Values estimated by a neural network for possibly hypothetical materials.

Calculations on Os5Ge7 in I4mm with ML-r2SCAN yield an elastic constant (C13) of 132 GPa.

With ML-r2SCAN, we obtain for YNp$_{3}$S$_{3}$ in P2$_{1}$3, no. 198 a density of 8.90 g/cm³.

Calculations on UNa$_{2}$S$_{4}$ in I4/mmm, no. 139 with ML-r2SCAN shifted to the HSE06 gap + SOC yield an onset of direct absorption at 1 per μm of 1.24 eV.

Calculations on N on O's site in Ca3In2Si3O12 in Ia-3d (in the growth that favours it most) with ML-r2SCAN with HSE06 band edges (remark: further charges may be stable) yield a formation energy with Fermi level at valence band top (charge +2) of -0.17 eV.

With ML-r2SCAN, we obtain for Al$_{5}$Ru$_{6}$Sn in Cmmm, no. 65 a longitudinal sound speed of 6.59 km/s.

With ML-r2SCAN+rVV10, we obtain for FeB-type TiSi(001) with an Au(111) overlayer a spacing of 1.84 Å.

Calculations on Pnma GeS(100) on I-42d SiO2(110) with ML-r2SCAN+rVV10 yield an interface dipole of -2.59 eV.

With ML-r2SCAN+rVV10 with HSE06 band edges, we obtain for Rb at the Ba position in AgBaAs in P6$_{3}$/mmc, no. 194 (in the growth limit that most favours this defect) (remark: further charges may be stable) a formation energy with Fermi level at valence band top (charge -1) of 0.08 eV.

With ML-r2SCAN+rVV10, we obtain for P-62m TaN(10-10) on Fm-3m Li3Sb(100) a shortest distance across of 1.93 Å.

With ML-r2SCAN, we obtain for Co$_{2}$Cu$_{3}$Zr$_{3}$ in P6$_{3}$/mcm, no. 193 a mean sound speed of 2.86 km/s.

Calculations on Eu2GeSi2O7 in P-421m (at 300 K) with ML-r2SCAN+U yield a median lifetime (heat carriers) of 9.8 ps.

With ML-r2SCAN+rVV10, we obtain for Al2Ga2GeTe7 in P2221 a net magnetic moment of 0.000 μB/atom.